These calculated values have been blurred a little, so none is exact

approximate r2SCAN gives In(i)(+3) in polar orthorhombic HfO2 (remark: r2SCAN's barrier changed by +0.53 eV from the smaller supercell to the larger, so it may not be converged in the cell's size) a migration barrier (along [0 0 1]) of 1.81 eV. approximate HSE06 predicts that a complex of B on the Si site and a missing Si atom in silicon (remark: the host may rearrange around v_Si(-2)) has a binding energy with the Fermi level at the conduction band's bottom of -0.12 eV.